| formula | space group | functional | mean linear thermal expansion at 300 K [ppm/K] |
|---|---|---|---|
| AlIn2 | I4/mcm | ML-r²SCAN | 23.7 |